| compound | symmetry | theory | maximum e33 over all directions [C/m²] |
|---|---|---|---|
| bismuth orthoborate (BiBO3) | Cc | ML-r²SCAN+rVV10 and r²SCAN | 2.69 |